Machine-learning estimates for known or invented materials (not first-principles results).

[ML-HSE06] triclinic SiH12C18N3O2 in P-1: formation enthalpy = -0.09 eV/atom